Machine-learning estimates for real and hypothetical materials

With ML-DFT (r2SCAN), we obtain for NaZn4P3 (Cmcm) a formation energy of -0.36 eV per atom.

Calculations on a dilute Mn solute in Pb (C2/m) with ML-r2SCAN+rVV10 yield a heat of solution ΔH_sol from the pure element of 0.75 eV.

With ML-r2SCAN+rVV10, we obtain for CuAg2P (P-1) a plasma energy of 2.79 eV.

Calculations on I41md TaAs(101) on F-43m AlSb(110) with ML-r2SCAN+rVV10 with HSE06 band edges (remark: this method failed a lab check) yield an E_c − E_F at the interface of 0.81 eV.

Calculations on a (112)-oriented surface of Sc2CoAu (P4/mmm) with ML-DFT (r2SCAN) yield a WF of 3.49 eV.

Calculations on Rb2SiO3 (Pnma) with ML-DFT (r2SCAN) yield an estimated VBM–CBM gap of 4.31 eV.

Calculations on BaSrRhAl (R3m) with ML-r2SCAN+rVV10 yield a shear elastic modulus of 6.8 GPa.

Calculations on ScNi2P2 (P4/nmm) with ML-DFT (r2SCAN) yield a plasma energy of 3.73 eV.

With ML-r2SCAN+rVV10 with HSE06 band edges, we obtain for ZrTe2/PdS2 monolayer (remark: this method failed a lab check) an E_c − E_F at the interface of 0.99 eV.

With ML-r2SCAN+rVV10, we obtain for a La2BiO2 (103)/Au (100) stack (remark: this method failed a lab check) a work of separation (WoS) of 1.45 J m-2.

Calculations on Ta5Sb4 on InGaP2(001) with ML-DFT (r2SCAN) yield a specific interface energy γ_i of 0.75 J m-2.

With ML-r2SCAN+rVV10, we obtain for Pa-3 RuS2(100) on I4/mmm Ba2ZrO4(001) (remark: this method failed a lab check) a work of separation (WoS) of 0.54 J m-2.

Calculations on Cs2NaLuI6 (P-1) with ML-r2SCAN+rVV10 yield a hole effective mass m_h* of 1.60 m_0.

With ML-DFT (r2SCAN), we obtain for CaCuScSe3 (P2_1/m) an ε(0) of 17.2.

With ML-DFT (r2SCAN), we obtain for Sr2Ca22Ni4Mo (I4/m) (remark: without LO-TO splitting) a highest phonon wavenumber at q = 0 (without LO–TO splitting) of 217 cm-1.

Calculations on a (001)-oriented surface of Ba2MnAu3Sb4 (P-4m2) with ML-DFT (r2SCAN) yield a surface energy of 0.66 J m-2.

With ML-r2SCAN+rVV10, we obtain for Ac2NTeF (I-4m2) a formation energy of -2.59 eV per atom.

With ML-DFT (r2SCAN), we obtain for AlSbO4 (Pnc2) (at 300 K) an isotopically pure lattice thermal conductivity of 22.3 W m-1 K-1.

Calculations on a-SiWNaZrOx (Si:W:Na:Zr = 39:30:24:7) with ML-DFT (r2SCAN) (remark: a learned potential made the glass) yield a static dielectric constant ε_0 of 7.08.

With ML-r2SCAN+rVV10, we obtain for a-AlHfWOx (Al:Hf:W = 48:34:18) (remark: a learned potential made the glass) a volumetric mass density of 6.21 g/cm^3.

With ML-hybrid DFT (HSE06), we obtain for the (0001) surface of Sr4Ta2O9 (P63/m) (from the bulk band edges) an ionization potential of 4.50 eV.

Calculations on MnSc2SnO6 (R3) with ML-r2SCAN+U yield a hole effective mass m_h* of 9.6 m_0.

Calculations on Tm3Mg3Al2In3Ni6 (C2) with ML-vdW-DF3-opt2 yield a formation energy of -0.40 eV per atom.

With ML-DFT (r2SCAN), we obtain for amorphous Al66Sr20Si14 oxynitride with 5% N (remark: a learned potential made the glass) a static dielectric constant ε_0 of 8.7.